Estimated by a model fitted to DFT

estimated HSE06 run on 4H-SiC, Se on C's site next to interstitial Ni finished: binding energy of the pair in charge state +1 = 0.77 eV
ML-predicted HSE06 run on monoclinic HfO2, nearest-neighbor pair of a Hf vacancy and a Te_O substitution (remark: shallow levels aren't counted) finished: energy of the +4/+2 transition above the valence band top = 1.59 eV
surrogate HSE06 run on θ-Al2O3, Be_Al-P_O complex finished: binding energy (positive if they attract) (Be_Al(-1) + P_O(0) → Be_Al–P_O(-1)) = 0.53 eV
ML-estimated HSE06 run on hexagonal La2O3 in P-3m1, Be_La-Lu_La pair finished: energy released by the reaction Be_La(-3) + Lu_La(0) → Be_La–Lu_La(-3) = 0.2 eV
ML-HSE06 run on CuAu-I ordered InGaAs2 in P-4m2, Li on In's site next to interstitial vanadium (V, which isn't a vacancy), an ordered alloy (remark: shallow levels aren't counted) finished: trap level Et − Ev (0/+1) = 0.57 eV
ML-HSE06 run on quartz-type GeO2, complex of substitutional Sn on the Ge sublattice and a H interstitial finished: binding energy (positive if they attract) (Fermi level at mid-gap) = 0.12 eV
ML-HSE06 run on Si-I, Fe interstitial and an interstitial Cr atom side by side finished: energy released by the reaction Cr_i(+1) + Fe_i(+1) → Cr_i–Fe_i(+2) = 0.14 eV
ML-estimated HSE06 run on hafnon, HfSiO4, nearest-neighbor pair of Hf at an O site and B on the Hf site finished: binding energy (positive if they attract) (B_Hf(-1) + Hf_O(+6) → B_Hf–Hf_O(+5)) = 5.31 eV
ML-HSE06 run on low quartz (SiO2), substitutional As on the Si site with a single Ga atom replacing O as its nearest neighbour finished: energy lowering upon pairing, As_Si(0) + Ga_O(-1) → As_Si–Ga_O(-1) = 2.38 eV
estimated HSE06 run on InGaZnO4 in P2/m, substitutional Li on the Zn sublattice paired with Nb substituting for Zn, an ordered alloy finished: binding energy at E_F = mid-gap = 1.27 eV
ML-HSE06 run on zinc-blende ZnSe in F-43m, F interstitial directly beside a single P atom replacing Se finished: binding energy of the pair in charge state 0 = 1.26 eV
ML-estimated HSE06 run on ZnTe in F-43m, Ni-on-Zn substitution next to the O_Te substitutional defect finished: binding energy (positive if they attract) (Ni_Zn(-2) + O_Te(0) → Ni_Zn–O_Te(-2)) = 0.35 eV
ML-predicted HSE06 run on cubic diamond (C), complex formed by a substitutional vanadium impurity and the vanadium interstitial finished: binding energy for vanadium_C^0 + vanadium_i^+1 ⇌ (vanadium_C–vanadium_i)^+1 (isolated defects minus complex) = 2.37 eV
ML-predicted HSE06 run on monoclinic ZrO2 in P21/c, S on O's site next to interstitial Mn finished: E_B (neutral) = 0.28 eV
ML-HSE06 run on zinc-blende SiGe, As_Si-In_Si pair, an ordered alloy finished: binding energy evaluated at mid-gap = 0.29 eV
ML-HSE06 run on h-BN in P63/mmc, C_B-Mg_B complex finished: neutral complex dissociation energy = 3.73 eV